crystal, space group, functional, remark, result
AlTi3N4, Pm-3m, ML-r2SCAN+rVV10, -, predicted band gap 0.00 eV
BP(110) (F-43m) on top of Na3AgO2(110) (Ibam), -, ML-r2SCAN+rVV10 with HSE06 band edges, -, valence offset (film less substrate) -0.12 eV
FeAs2(010) (Pnnm) on top of BaGeO3(001) (P2_12_12_1), -, ML-r2SCAN+rVV10 with HSE06 band edges, -, valence offset (film less substrate) 2.52 eV
amorphous 83.9HfO2–12.4SiO2–3.6Ta2O5 (mol%), -, ML-r2SCAN, a learned potential made the glass, static dielectric constant 16.8